Surrogate-model predictions

Task: estimate the ML-predicted r2SCAN+rVV10 result for P4/nmm ThOS(001) on I4/mcm SrS2(001).
Answer: work of separation 0.5 J/m^2

Task: estimate the ML-predicted r2SCAN+rVV10 result for KCl(100) [Fm-3m] covered by Mo5Si3(100) [I4/mcm] (remark: this method failed a lab check: work of separation).
Answer: work of separation 0.8 J/m^2

Q: What does ML-predicted r2SCAN+rVV10 give for AlN(10-10) [P6_3mc] covered by Mg4Nb2O9(0001) [P-3c1]?
A: The work of separation is 2 J/m^2.

Task: estimate the ML-predicted r2SCAN+rVV10 result for KNdS2(0001) [R-3m] covered by Tm(10-11) [P6_3/mmc] (remark: this method failed a lab check: work of separation).
Answer: work of separation 0.4 J/m^2

Task: estimate the ML-predicted r2SCAN+rVV10 result for Cr3C2(001) [Pnma] covered by YAg(110) [Pm-3m].
Answer: work of separation 3.1 J/m^2

Q: What does ML-predicted r2SCAN+rVV10 give for Na(111) [Im-3m] covered by CoSi(111) [P2_13]?
A: The work of separation is 1.8 J/m^2.

Q: What does ML-predicted r2SCAN+rVV10 give for NbN(10-10) [P-6m2] covered by ScTe(10-11) [P6_3/mmc]?
A: The work of separation is 2.2 J/m^2.

Q: What does ML-predicted r2SCAN+rVV10 give for Li2CN2(101) [I4/mmm] covered by Gd2BiO2(103) [I4/mmm] (remark: this method failed a lab check: work of separation)?
A: The work of separation is 0.6 J/m^2.

Q: What does ML-predicted r2SCAN+rVV10 give for GdTaO4(001) [P2/c] covered by PtGe(001) [Pnma] (remark: this method failed a lab check: work of separation)?
A: The work of separation is 0.9 J/m^2.

Q: What does ML-predicted r2SCAN+rVV10 give for NiTiO3(10-11) [R-3] covered by LaZn5(11-21) [P6/mmm] (remark: this method failed a lab check: work of separation)?
A: The work of separation is 1.5 J/m^2.

Task: estimate the ML-predicted r2SCAN+rVV10 result for BaAgP(10-10) [P6_3/mmc] covered by OsAl2(001) [I4/mmm].
Answer: work of separation 1.4 J/m^2

Q: What does ML-predicted r2SCAN+rVV10 give for NaI(100) [Fm-3m] covered by PdSb2(110) [Pa-3] (remark: this method failed a lab check: work of separation)?
A: The work of separation is 0.4 J/m^2.

Q: What does ML-predicted r2SCAN+rVV10 give for Fm-3m Ag(111) on P-3m1 Sm2O2S(01-11) (remark: this method failed a lab check: work of separation)?
A: The work of separation is 0.7 J/m^2.

Q: What does ML-predicted r2SCAN+rVV10 give for P63/mmc CrSb(0001) on P21/m NbSe3(001)?
A: The work of separation is 1.3 J/m^2.

Q: What does ML-predicted r2SCAN+rVV10 give for I4/mcm W5Si3(101) on Pnma LaGaO3(110) (remark: this method failed a lab check: work of separation)?
A: The work of separation is 2.2 J/m^2.

Q: What does ML-predicted r2SCAN+rVV10 give for CaHBr(001) [P4/nmm] covered by Sb2Se3(100) [Pnma]?
A: The work of separation is 0.2 J/m^2.

Task: estimate the ML-predicted r2SCAN+rVV10 result for the Sn(100)/Sc-terminated ScB2(11−21) interface (remark: this method has passed no lab check, and failed one on pairs that react).
Answer: work of separation 1.7 J/m^2

Task: estimate the ML-predicted r2SCAN+rVV10 result for AgMg(110) on WO2(100) (tugarinovite structure) (remark: this method has passed no lab check, and failed one on pairs that react).
Answer: work of separation 1.6 J/m^2

Task: estimate the ML-predicted r2SCAN+rVV10 result for Cmcm CaTi2O4(001) on Cmcm NiB(010).
Answer: work of separation 1.9 J/m^2

Task: estimate the ML-predicted r2SCAN+rVV10 result for Rb2O(111) [Fm-3m] covered by CdS(0001)A [P6_3mc].
Answer: work of separation 0.5 J/m^2

Q: What does ML-predicted r2SCAN+rVV10 give for Ag2GeO3(001) [P2_12_12_1] covered by SiC2N4(110) [Pn-3m]?
A: The work of separation is 0.7 J/m^2.

Q: What does ML-predicted r2SCAN+rVV10 give for Pm-3m LaPd3(111) on R-3m PdCoO2(01-12)?
A: The work of separation is 2.2 J/m^2.

Task: estimate the ML-predicted r2SCAN+rVV10 result for GaF3(01-12) [R-3c] covered by V5Si3(101) [I4/mcm] (remark: this method failed a lab check: work of separation).
Answer: work of separation 1.6 J/m^2

Q: What does ML-predicted r2SCAN+rVV10 give for P6/mmm ZrB2(10-11) on P4/nmm HfSiS(001)?
A: The work of separation is 1 J/m^2.